Machine-learning estimates, not calculations

Task: estimate the estimated HSE06 result for Be on Al's site next to Hf on Al's site in α-Al2O3 (remark: shallow levels aren't counted).
Answer: -1/-2 charge-state transition energy above the VBM 7.75 eV

Q: What does surrogate HSE06 give for one Cl atom in place of a host C atom next to a single F atom replacing C in 4H-SiC?
A: The energy lowering upon pairing, Cl_C(0) + F_C(+1) → Cl_C–F_C(+1) is 1.51 eV.

Q: What does ML-HSE06 give for the Mo_Zr substitutional defect as a nearest neighbour of one O atom in an interstitial position in monoclinic ZrO2 (remark: shallow levels aren't counted)?
A: The position of the +3/+2 level above the VBM is 0.59 eV.

Task: estimate the ML-estimated HSE06 result for the Na-on-Si substitution directly beside Ge on the Si sublattice in alpha-quartz SiO2 (remark: shallow levels aren't counted).
Answer: transition level above valence band (-1/-2) 3.43 eV

Task: estimate the estimated HSE06 result for lutetium replacing a hafnium atom paired with a manganese atom at an interstitial site in ferroelectric orthorhombic HfO2.
Answer: pair binding energy (Lu_Hf(-1) + Mn_i(+1) → Lu_Hf–Mn_i(0)) 0.37 eV

Q: What does ML-estimated HSE06 give for a complex of boron substituting for gallium and substitutional lithium on the gallium sublattice in zinc-blende GaAs [F-43m] (remark: shallow levels aren't counted)?
A: The charge transition level (-1/-2) below the conduction band minimum is 0.99 eV.

Q: What does ML-estimated HSE06 give for Li in place of one Ga atom paired with a vacancy on the Ga site in wurtzite GaN [P63mc] (remark: shallow levels aren't counted)?
A: The thermodynamic -2/-3 level above the valence band is 2.37 eV.

Task: estimate the ML-HSE06 result for interstitial Cu next to interstitial H in Si-I.
Answer: fixed-charge binding energy (q = 0) 1.29 eV

Task: estimate the estimated HSE06 result for the nearest-neighbour pair of an interstitial Na atom and one Na atom in an interstitial position in rutile GeO2 [P42/mnm] (remark: shallow levels aren't counted).
Answer: ε(+2/0) above the valence band maximum 3.74 eV

Task: estimate the ML-estimated HSE06 result for a complex of Au on the C site and Be substituting for C in diamond (C) (remark: shallow levels aren't counted).
Answer: depth of the +1/0 level below the CBM 4.64 eV

Q: What does estimated r2SCAN give for Re on interstitial sites in charge state +3 in rutile TiO2?
A: The migration energy is 1.97 eV.